Estimates, from a fitted model

# ML-estimated E_g [electron volts]; ML-estimated rigidity [GPa]; ML-estimated Debye characteristic temperature [kelvins]; ML-estimated bulk modulus [GPa]; ML-estimated average atomic volume [Å³]
Dy2AsSbO7, 3.92 45.4 354 110 14.11
Ta2Co3O8, 2.84 63 418 164 11.05
LaSe0.23S1.77, 2.24 35.6 293 70 23.7
Cs1.8Rb0.2TeO3, 3.97 9.6 154 20.4 25.5
MgSb4O6F10, 4.29 35.7 355 50.0 13.13
Cd0.74Mn0.26Te, 1.88 13.1 157 38.9 32.9
La0.5Y0.5H3, 2.26 46.0 437 72 10.42
KFeO6Te2, 2.57 23.1 282 43.7 15.55
MgSb1.9N0.1, 0.84 17.3 213 36.9 28.9
Tm0.96Yb0.04MgGaO4 (#166), 5.26 73 505 159 11.78
Cs2Cd0.4Hg5.6S7, 1.68 13.5 148 36.8 27.6
Tl2Sn0.97Sr0.03Te3, 0.39 10.7 119 19.3 33.2
Al0.44Ga0.56As, 1.97 44.2 354 75 22.6
Rh0.4Cr0.6Se3, 0.60 22.7 221 41.6 21.5
Na2SeBr3.5Cl2.5, 2.35 7.1 161 16.3 28.4
Si0.96Ge0.04, 1.07 61 598 93 20.2
CrAgMn2S6 (#13), 0.85 25.7 280 55 18.59
MnB2O4, 5.53 86 759 193 8.98
RbTa6I11, 1.45 9.1 109 18.1 34.7
Na0.95Zn0.05Ge1.95Ga0.05N3, 3.35 79 572 143 12.37
NaGaCd2S4 (#31), 2.90 15.7 237 50 24.0
FeN2Si2S1.96Se0.04 (#12), 2.42 43.5 451 70 15.39
Co3Sn0.51In1.49S2, 0.41 58 351 104 15.81
SbS2, 1.65 17.9 218 29.3 23.6
ordered In0.5Al0.5TlO3, 2.35 62 369 169 12.40
SrSiTe2O, 2.32 14.1 186 28.5 28.1
Ca0.98Ni0.02F2, 9.33 44.2 524 85 13.51
InK3O3, 3.06 16.6 281 43.3 19.78
RuSi0.2Sn0.8, 0.19 72 325 163 16.19
CuGaS1.22Se0.78, 2.11 34.1 309 83 19.87
MnZn2SiS4, 3.06 26.4 319 65 20.4
CaSb2S2Br4, 2.25 10.6 166 20.2 28.6